compound	symmetry	functional	remark	minimum lattice thermal conductivity [W/(m K)]
orthorhombic ZrSnSi	Cmcm	ML-DFT (r2SCAN)	probably metallic, and in good metals electrons carry most of the heat	0.9
orthorhombic LaY<sub>7</sub>Ni<sub>2</sub>	Immm	ML-DFT (r2SCAN)	probably metallic, and in good metals electrons carry most of the heat	0.48
monoclinic HfMoO<sub>4</sub>	Cm	ML-r²SCAN+U	-	1.5
monoclinic C<sub>2</sub>H<sub>9</sub>I<sub>2</sub>NNiO<sub>4</sub>	P2<sub>1</sub>	ML-r²SCAN+U+rVV10	-	0.73
monoclinic Rh<sub>4</sub>Mn<sub>13</sub>	C2/m	ML-DFT (r2SCAN)	probably metallic, and in good metals electrons carry most of the heat	1.0
orthorhombic SrCa<sub>2</sub>Al<sub>3</sub>Cu<sub>3</sub>	Pmmn	ML-DFT (r2SCAN)	probably metallic, and in good metals electrons carry most of the heat	0.72
tetragonal MnSnS	P4/nmm	ML-DFT (r2SCAN)	probably metallic, and in good metals electrons carry most of the heat	0.64
monoclinic Mg<sub>4</sub>Zn<sub>2</sub>InNiAu<sub>10</sub>	C2/c	ML-DFT (r2SCAN)	probably metallic, and in good metals electrons carry most of the heat	0.52
trigonal barium metavanadate	P-31m	ML-DFT (r2SCAN)	-	1.1
cubic V<sub>4</sub>Mo<sub>7</sub>As<sub>6</sub>	Im-3m	ML-DFT (r2SCAN)	probably metallic, and in good metals electrons carry most of the heat	1.2
orthorhombic ScZr<sub>2</sub>Se	Cmcm	ML-DFT (r2SCAN)	probably metallic, and in good metals electrons carry most of the heat	0.80
Ta5WMn4	P4/mmm	ML-DFT (r2SCAN)	probably metallic, and in good metals electrons carry most of the heat	1.0
orthorhombic La<sub>3</sub>VO<sub>7</sub>	Cmcm	ML-DFT (r2SCAN)	-	1.2
triclinic AcCl<sub>2</sub>	P-1	ML-r²SCAN+rVV10	-	0.37
V3Cr8Sn2Ge3C10	C222	ML-DFT (r2SCAN)	probably metallic, and in good metals electrons carry most of the heat	1.6
monoclinic AuGaSe<sub>2</sub>	C2/c	ML-r²SCAN+rVV10	-	0.35
monoclinic Zr<sub>2</sub>B	P2/c	ML-DFT (r2SCAN)	probably metallic, and in good metals electrons carry most of the heat	1.1
BaY4Ti15Nb3Ga3	Pmm2	ML-DFT (r2SCAN)	probably metallic, and in good metals electrons carry most of the heat	0.73
orthorhombic Li<sub>4</sub>HfF<sub>8</sub>	Pnma	ML-DFT (r2SCAN)	-	1.3
monoclinic InAg<sub>8</sub>Al<sub>2</sub>	C2/m	ML-DFT (r2SCAN)	probably metallic, and in good metals electrons carry most of the heat	0.62
trigonal Y<sub>4</sub>BiSb<sub>2</sub>S	P31m	ML-r²SCAN+rVV10	probably metallic, and in good metals electrons carry most of the heat	0.59
monoclinic ordered Ba<sub>0.5</sub>Sr<sub>1.5</sub>NH	Cm	ML-DFT (r2SCAN)	-	0.65
orthorhombic Sn<sub>2</sub>Ni<sub>2</sub>Ca	Pbca	ML-DFT (r2SCAN)	probably metallic, and in good metals electrons carry most of the heat	0.70
cubic YRu	Pm-3m	ML-DFT (r2SCAN)	probably metallic, and in good metals electrons carry most of the heat	0.74
tetragonal LiAlGe	P4/nmm	ML-DFT (r2SCAN)	probably metallic, and in good metals electrons carry most of the heat	1.1
monoclinic Ni<sub>3</sub>Pd<sub>4</sub>	C2/m	ML-DFT (r2SCAN)	probably metallic, and in good metals electrons carry most of the heat	1.0
NdCr19O48	R3	ML-r²SCAN+U	-	1.0
Hf3Zn2Cu	P4/mmm	ML-DFT (r2SCAN)	probably metallic, and in good metals electrons carry most of the heat	0.65
MgSiO3	C2/c	ML-DFT (r2SCAN)	-	2.1
Mg4PtAg2	R-3m	ML-DFT (r2SCAN)	probably metallic, and in good metals electrons carry most of the heat	0.67
cubic La<sub>4</sub>CuO<sub>12</sub>	Im-3m	ML-DFT (r2SCAN)	probably metallic, and in good metals electrons carry most of the heat	1.1
orthorhombic MgMn<sub>6</sub>As<sub>2</sub>N<sub>2</sub>	Cmmm	ML-DFT (r2SCAN)	probably metallic, and in good metals electrons carry most of the heat	1.1